Ru2NbB2 (P4/mbm) / ML-r2SCAN meta-GGA / highest spin moment in any atom-centred sphere: 0.25 μB
Nd₂Pd₃Ge₅ (Ibam) / ML-r2SCAN meta-GGA / Young's modulus (Y): 115 GPa
Nb₃Co₂Ni (Pm) / ML-r2SCAN meta-GGA / B/G: 3.18
Sr₃Ti₂Si₄O₁₅ (P2₁/c), at 300 K / ML-r2SCAN meta-GGA / c-axis phonon thermal conductivity kph: 2.86 W m-1 K-1
Zr₅In₂Sb (I4/mcm) / ML-r2SCAN meta-GGA / DFT+SOC formation energy: -0.48 eV atom⁻¹
K₂Ca₄USb₄O₁₈ (P1̄) / ML-r2SCAN shifted to the HSE06 gap / n (E ∥ c, λ = 589 nm): 1.86
Ba₆CaSe₃O₄ (Immm), at 300 K / ML-r2SCAN+rVV10 / median phonon MFP for thermal transport: 5.9 nm
Rb₂Tl₃Br₅ (C2/m) / ML-r2SCAN with spin–orbit coupling / conduction-band spin splitting Δc: 0.0 meV
Na2CdSiS4 (P21/c), at 300 K / ML-r2SCAN meta-GGA / median phonon MFP for thermal transport: 13.8 nm
Pnnm FeAs2(001) on P-3m1 Ge2Sb2Te5(0001) / ML-r2SCAN+rVV10 / minimum atom–atom distance between film and substrate: 2.62 angstrom
Ca3Hf2PaN6 (C2/m) / ML-r2SCAN meta-GGA / mass density: 8.03 g/cm^3
TlLaSiS₄ (P2₁/m) / ML-r2SCAN with spin–orbit coupling / spin-splitting energy ΔE (VB): 0.00 meV
Nb3F8 (P-3m1), (0001) surface, from the bulk band edges / ML-r2SCAN+rVV10 / electron affinity: 4.14 eV
Sb₄(As₂Se₆)₃ (P2₁2₁2) / ML-r2SCAN+rVV10 shifted to the HSE06 gap / long-wavelength Δn: 0.32
Ti₃YAl₃Si₂ (P6̄2m) / ML-r2SCAN meta-GGA / density of states at the Fermi level: 0.505 per eV per atom
TiNi₆Co (I4/mmm) / ML-r2SCAN meta-GGA / imaginary part of the dielectric constant due to interband transitions at 1.5 eV: 43.0
Si/In₀.₆₂₅Al₀.₂₅Ga₀.₁₂₅As₀.₈₁₂₅P₀.₁₈₇₅ heterojunction on a (110) Si substrate / ML-HSE06 with spin–orbit coupling / estimated band gap Eg of Si: 1.15 eV
CaOs₂P₂ (I4/mmm) / ML-r2SCAN meta-GGA / cell volume per atom: 16.8 A^3/atom
Cs₃H₈C₃S₄ICl₂ (P4̄) / ML-r2SCAN+rVV10 / elastic stiffness constant C66: 6.8 GPa
Ca₂Dy₂Se₅ (P3̄m1) / ML-r2SCAN+rVV10 / cell volume per atom: 27.0 A^3/atom
ErCoSi (Pnma) / ML-r2SCAN meta-GGA / position of the lowest plasmon resonance: 17.3 eV
orthorhombic ZnCl₂(100) on tetragonal SnO₂(110) / ML-r2SCAN+rVV10 / minimum atom–atom distance between film and substrate: 1.92 angstrom
BiSeTe₂ (R3̄m) / ML-r2SCAN+rVV10 / cell volume per atom: 30.8 A^3/atom
Zn2As2O7 (C2/c), Mo on As's site / ML-DD-RSH-CAM (remark: further charges may be stable) / donor ionization energy (1+/0): 1.45 eV
Li₄OCl₂ (I4/mmm) / ML-r2SCAN with spin–orbit coupling / α (VB spin splitting): 0.0000 eV Å
Mg6Al2ON (Fm-3m) / ML-r2SCAN meta-GGA / R(633 nm): 47.3 %
Mg₂Au₄Sn (C2/m) / ML-r2SCAN meta-GGA / elastic stiffness constant C44: 27.4 GPa
TlDySe2 (R-3m), interstitial H / ML-r2SCAN+rVV10, against HSE06's band edges (remark: 4f levels left out) / depth of the deepest CTL from the closest band edge: 0.380 eV
Ru₂PdZn₉ (P6/mmm) / ML-r2SCAN meta-GGA / plasmonic figure of merit −ε′/ε″ at 633 nm: 0.17
bct In(001)/rhombohedral AgScO₂(0001) contact / ML-r2SCAN+rVV10 with HSE06 band edges (remark: this method failed a lab check) / Schottky barrier height for holes: 1.50 eV
Li₂SrI₄ (C2/m) / ML-r2SCAN+rVV10 / cell volume per atom: 37.8 A^3/atom
Rb23Al7Te16As (Aea2) / ML-r2SCAN+rVV10 / conduction-band effective mass along c: 0.67 m₀